Estimated by a model fitted to DFT

Task: estimate the ML-predicted r2SCAN+rVV10 result for CsBr(110) on top of TbNiSb(100).
Answer: work of separation 0.64 J/m²